Machine-learning estimates, not calculations

HfZrO4 (Pc), interstitial Sr atom carrying total charge +2, ordered ferroelectric
functional: estimated r2SCAN
diffusion barrier: 2.06 eV

wurtzite GaN, first-neighbour pair formed by Mo on the Ga sublattice and Li occupying one Ga site
functional: ML-HSE06
remark: shallow levels aren't counted
+2/+1 ionization level above the VBM: 0.26 eV